Estimates, from a fitted model

For each compound: ML-estimated Youngs modulus [GPa]; ML-estimated melting point [K]
La1.1Tb1.9TaO7 197, 2439
Fe3.5Ge0.5N0.95 197, 1314
Al4B9 277, 1751
AlO3Ta4 253, 2151
AlMn2Zn2 136, 1162
ZnSb0.75Bi0.25 73, 786
GeO (germanium monoxide) 74, 1023
V0.8Ta0.2 (Im-3m) 117, 2085
Cr0.52W0.48 349, 2636
ZrV4C5 437, 2971
Cs0.4Li3.6Ti5O12 150, 1461
Ti2SnGe0.08C0.92 (P63/mmc) 212, 2097
Nb0.15Ti0.7728Al0.0672Cr2.01 212, 1847
Nb8.2Co4.8 214, 1755
MoC (molybdenum monocarbide) 546, 2913
HfTiVTaNbO5 252, 2163
AlCoN 273, 1856
Mo0.9Rh0.1 297, 2259
CaCeAs 72, 1940
C0.1288N0.77O0.0112Ti 450, 3067
Ba2PNO3 (Pnma) 76, 1676
PrHo2NbO7 191, 2262
InFe3N 243, 1336
Cs2P5N13 97, 1052
Zn5PGa2 87, 653
Cr4.93Pt1.07P 228, 1623
MoNiO 236, 1637
Cl9Hg8N7Zr4 52, 939
LuPd3S4 76, 1484
YP5Ni 160, 1396
La3GaN (Pm-3m) 97, 1579